ML-r2SCAN gives Hf3In2B4 (space group P-6m2) a heat of formation of -0.77 eV atom⁻¹.